SrCaCo2As2F2 (P4mm) / ML-r²SCAN / bulk modulus B 75 GPa
AuPt₄Sr₂Ge₃ (P-4m2) / ML-r²SCAN / solar energy absorption of an opaque layer 39 %
Sc₂BaSi₃O₁₀ (P2₁/m) / ML-r²SCAN shifted to the HSE06 gap / absorption coefficient at 589 nm from direct transitions 0 per μm
Fe4Pd4B (I4/mmm) / ML-r²SCAN / frequency of the highest phonon mode 583 cm^-1
Ga₂ZnCa (Cmcm) / ML-r²SCAN / R(633 nm) 59 %
Cr₂CoSeS₃ (Cm), at 300 K / ML-r²SCAN / percent of lattice heat conduction due to interband phonon tunneling 3
HfTeP (P63/mmc) / ML-r²SCAN / real part ε_1 of the complex permittivity for 633 nm light 6
Mg₄SrLa₅ (P4/mmm) / ML-r²SCAN / root-mean-square Fermi velocity 2.9 ×10⁵ m/s
ScBi₂LuO₆ (R3) / ML-r²SCAN / atomisation energy per atom 5.5 eV per atom
Al₉Nb₂Ta (I4/mmm) / ML-r²SCAN / density of states at the Fermi level 0.18 per eV per atom
In₂Cd₃O₄ (R-3m) / ML-r²SCAN / mass density 7.4 g/cm³
TaBCSeS (I-4m2) / ML-r²SCAN / lightness (L*) 65
Li₄ZrHf₂Ge₄ (Immm) / ML-r²SCAN / hyperbolic window width 0.00 eV
amorphous Ge20As22Se58 / ML-r²SCAN+rVV10 (remark: a learned potential made the glass) / average distance between bonded atoms 2.41 angstrom
ordered MgTeS₃ (P2₁/c), (001) surface / ML-r²SCAN+rVV10 / filled surface-state level above E_v 0.19 eV
Ta₂Sr₂Ba₂O₉ (P6₃/m) / ML-r²SCAN / refractive index 1.9
ordered BaSe₀.₂S₀.₈ (C2/m), at 300 K / ML-r²SCAN / percentage share of four-phonon interactions in the scattering of heat-conducting phonons 7
Mg₄As₂O₉ (P2₁) / ML-r²SCAN / maximum longitudinal piezoelectric strain coefficient 3 pC/N
Ir₃GaIn₂Ca₃ (P6/mmm) / ML-r²SCAN / R(450 nm) 53 %
Na2Li2HfS4 (I-42m) / ML-r²SCAN+rVV10 shifted to the HSE06 gap / direct optical absorption onset E_onset at 10 μm⁻¹ 4.6 eV
Ta₂Cu₃Na₃S₈ (C2) / ML-r²SCAN+rVV10 and r²SCAN / hydrostatic d coefficient magnitude 0.5 pC/N
CuPdTe4 (P2/m) / ML-r²SCAN+rVV10 / imaginary part of the dielectric constant due to interband transitions at 1.5 eV 31
Al₂PdMg₈ (Immm) / ML-r²SCAN / root-mean-square Fermi velocity 8 ×10⁵ m/s
Mg3OS2 (Cc) / ML-r²SCAN / energy-harvesting figure of merit FOM_max 4.3 GPa
Pt₃Ti₄Hf₂Ba₃ (Pnma) / ML-r²SCAN / 66 component of the elastic stiffness tensor in Voigt notation 28 GPa
NdScO₃ (001)/PrSF (001) junction / ML-r²SCAN+rVV10 / interfacial dipole shift -1.1 eV
YAgSrTe₃ (P2₁/m), at 300 K / ML-r²SCAN+rVV10 / κ_lat (c axis) 1.0 W/m-K
Pd₃Y₂Sb₂ (C2/m) / ML-r²SCAN / volume-specific absorption cross-section σ_abs/V of a small sphere in H₂O (400–700 nm) 16 μm²/μm³
MnRuGa2 (I4/mmm) / ML-r²SCAN (remark: probably metallic, and in good metals electrons carry most of the heat) / minimum lattice thermal conductivity κ_min 1.0 W/m-K
HgCdBa₂₁Se₁₆S₇ (P-1) / ML-r²SCAN+rVV10 / specific heat c_v at 298 K 0.24 J g⁻¹ K⁻¹
Sc₉Al₁₁Ga₄Fe₆As₆Rh₃ (I4mm) / ML-r²SCAN / R(633 nm) 49 %
SrPbF₂ (R-3m) / ML-r²SCAN / density of states at the Fermi energy 0.12 per eV per atom